Learned estimates of DFT results for possibly hypothetical materials (not first-principles results)

We ran ML-r2SCAN meta-GGA on GeRh4AuC2 (Cmc21) and found that its transverse contraction ratio is 0.366.

When Sc2HfNi5 (I4/mmm) is calculated with ML-r2SCAN meta-GGA, the transverse contraction ratio is 0.352.

We ran ML-r2SCAN+U on AgNiCoF6 (C2/c) and found that its transverse contraction ratio is 0.359.

When Tb2NbO5 (C2/c) is calculated with ML-r2SCAN+U, the transverse contraction ratio is 0.310.

When Na3NbTe4 (P-43m) is calculated with ML-r2SCAN+rVV10, the transverse contraction ratio is 0.401.

When TaCdAl2 (P4/mmm) is calculated with ML-r2SCAN meta-GGA, the transverse contraction ratio is 0.275.

When Hf3Pd (P4/mmm) is calculated with ML-r2SCAN meta-GGA, the transverse contraction ratio is 0.324.

We ran ML-r2SCAN meta-GGA on Gd9Tl15Ga8FeSn2 (C222) and found that its transverse contraction ratio is 0.290.

We ran ML-r2SCAN meta-GGA on Sc4Mg3La (P4/mmm) and found that its transverse contraction ratio is 0.258.

When CaRh4In (F-43m) is calculated with ML-r2SCAN meta-GGA, the transverse contraction ratio is 0.343.

When Cu2Au6Sn (C2/m) is calculated with ML-r2SCAN meta-GGA, the transverse contraction ratio is 0.428.

We ran ML-r2SCAN+U on Cu2MgWO6 (R3) and found that its transverse contraction ratio is 0.315.

When La12Al5Cd3Ni6Sn4 (P42/n) is calculated with ML-r2SCAN meta-GGA, the transverse contraction ratio is 0.294.

When alpha-SrGe(PO4)2 is calculated with ML-r2SCAN meta-GGA, the transverse contraction ratio is 0.221.

When CuSb2 (Pa-3) is calculated with ML-r2SCAN meta-GGA, the transverse contraction ratio is 0.314.

When Sr5(PO4)3I (P63/m) is calculated with ML-r2SCAN meta-GGA, the transverse contraction ratio is 0.265.

When Lu5Mo2C7 (Cmmm) is calculated with ML-r2SCAN meta-GGA, the transverse contraction ratio is 0.250.

When Lu4CoAg (F-43m) is calculated with ML-r2SCAN meta-GGA, the transverse contraction ratio is 0.316.

When GdPaCo8Ga2 (Cmmm) is calculated with ML-r2SCAN meta-GGA, the transverse contraction ratio is 0.337.

When Ce15Sc2U6IrO42 (P-1) is calculated with ML-r2SCAN meta-GGA, the transverse contraction ratio is 0.317.

We ran ML-r2SCAN meta-GGA on Y3AgO6 (P-1) and found that its transverse contraction ratio is 0.306.

When La5Bi3 (P63/mcm) is calculated with ML-r2SCAN+rVV10, the transverse contraction ratio is 0.270.

When DyY3Ni8 (R3m) is calculated with ML-r2SCAN meta-GGA, the transverse contraction ratio is 0.330.

When YTiTaO6 (Cc) is calculated with ML-r2SCAN meta-GGA, the transverse contraction ratio is 0.295.

When Ta2Nb3W2 (C2/m) is calculated with ML-r2SCAN meta-GGA, the transverse contraction ratio is 0.382.

When MgNi4In (F-43m) is calculated with ML-r2SCAN meta-GGA, the transverse contraction ratio is 0.320.

We ran ML-r2SCAN meta-GGA on CuP4 (P1) and found that its transverse contraction ratio is 0.246.

We ran ML-r2SCAN+U on SrVF5 (C2/c) and found that its transverse contraction ratio is 0.342.

When Li2NiTeO6 (Pnn2) is calculated with ML-r2SCAN+rVV10, the transverse contraction ratio is 0.239.

We ran ML-r2SCAN meta-GGA on La2CuSnO6 (P21/m) and found that its transverse contraction ratio is 0.306.

When Ba4RuO6 (R-3c) is calculated with ML-r2SCAN meta-GGA, the transverse contraction ratio is 0.301.

We ran ML-r2SCAN meta-GGA on AgFe(PO4)2 (P-1) and found that its transverse contraction ratio is 0.190.